Compound & Symmetry & Functional & States at the Fermi level [per eV per atom] \\
\hline
Pt6VZr & P4/mmm & ML-r2SCAN & 0.46 \\
IrAlTi8N24 & Amm2 & ML-r2SCAN & 0.16 \\
Bi2SiTe5 & R-3m & ML-r2SCAN+rVV10 & 0.21 \\
VPu2Li2Rb2Se5S3 & P2_1/m & ML-r2SCAN+rVV10 & 0.28 \\
Rh3Ni3Co7Ga6NbTh3 & R3m & ML-r2SCAN & 0.50 \\
BiCa3Se2 & P-3m1 & ML-r2SCAN+rVV10 & 0.26 \\
Ir4BaGe & C2/m & ML-r2SCAN & 0.60 \\
ordered Mg0.5Zn0.5Pt3 & P4/mmm & ML-r2SCAN & 0.8 \\
Ca2In25Co6Tc3 & R3 & ML-r2SCAN & 0.49 \\
PtOs2Fe3Y6C3 & P4/mmm & ML-r2SCAN & 0.40 \\
Ti2VIn & Cmcm & ML-r2SCAN & 0.60 \\
ZnAuPdMn & I-4m2 & ML-r2SCAN & 0.31 \\